Estimated by a model fitted to DFT

formula; symmetry; system; functional; remark; result
baddeleyite-type hafnium oxide; -; nearest-neighbor O_i–Ba_Hf pair; ML-estimated HSE06; shallow levels aren't counted; transition level above valence band (-2/-4) 2.95 eV
AlN; P63mc; Mn migration by the interstitial mechanism, wurtzite, charge +1; estimated r2SCAN; -; migration barrier 2.58 eV
ordered ferroelectric HZO; -; iron interstitial migration, q=0; ML-r2SCAN; -; migration barrier 1.49 eV
zirconium silicate; I41/amd, no. 141; nearest-neighbor V_Si–Mg_Si pair; ML-HSE06; shallow levels aren't counted; transition level above valence band (-2/-3) 2.99 eV